Predictions of a model fitted to DFT for materials that may not exist (not first-principles results):

When a-Si$_{0.9}$Al$_{0.06}$Mg$_{0.04}$O$_{1.93}$ is calculated with ML-DFT-r2SCAN (remark: a learned potential made the glass), the predicted gap with tail states is 5.01 eV. We ran ML-DFT-HSE06 on amorphous tantalum silicon oxynitride (Si/(Ta+Si) = 0.29, N/(N+O) = 0.14) (remark: a learned potential made the glass) and found that its predicted gap with tail states is 3.81 eV. When amorphous titanium silicon yttrium oxynitride (Si/(Ti+Si+Y) = 0.33, Y/(Ti+Si+Y) = 0.25, N/(N+O) = 0.29) is calculated with ML-DFT-r2SCAN (remark: a learned potential made the glass), the predicted gap with tail states is 2.33 eV. We ran ML-DFT-HSE06 on amorphous Sb7Se93 (remark: a learned potential made the glass) and found that its predicted gap without tail states is 1.97 eV.